Surrogate-model predictions

crystal & space group & case & method & migration barrier [eV] \\
\hline
SiC & P63mc & Li migration by the vacancy mechanism, 4H, on C's site, paired with a vacancy of C, charge +1 & ML-estimated HSE06 & 4.26 \\